Estimated by a model fitted to DFT

P6/mmm LaCu2(0001) on P63/mmc Re(10-10) by ML-r2SCAN+rVV10 => work of separation 3.64 J/m²
P6/mmm ScB2(11-20) on Pbca ZnAs(001) by ML-r2SCAN+rVV10 (remark: this method failed a lab check: work of separation) => work of separation 2.39 J/m²
SrAgP(10-10) (P63/mmc) deposited on CuCrO2(1-102) (R-3m) by ML-r2SCAN+rVV10 => work of separation 0.83 J/m²
P-4m2 InGaAs2(100) [zincblende (110)] on P63mc CdS(11-20) by ML-r2SCAN+rVV10 => work of separation 0.58 J/m²
Ru(0001) on PdSi(111) (MnP structure) by ML-r2SCAN+rVV10 (remark: this method has passed no lab check, and failed one on pairs that react) => work of separation 3.69 J/m²
Dy(0001) (P63/mmc) deposited on B13C2(0001) (R-3m) by ML-r2SCAN+rVV10 => work of separation 4.2 J/m²
TaSi2(0001) (P6422) deposited on CaSnO3(0001) (R-3) by ML-r2SCAN+rVV10 (remark: this method failed a lab check: work of separation) => work of separation 0.76 J/m²
Sr(111) on N-ended Ta2N(0001) (ε-Fe2N structure) by ML-r2SCAN+rVV10 (remark: this method has passed no lab check, and failed one on pairs that react) => work of separation 2.33 J/m²